Estimated by a model fitted to DFT

With ML-estimated r2SCAN+rVV10, we obtain for a film of hcp Os (10-11) on trigonal TiS2 (0001) (remark: this method failed a lab check: work of separation) a work of separation W_sep of 2.09 J m-2.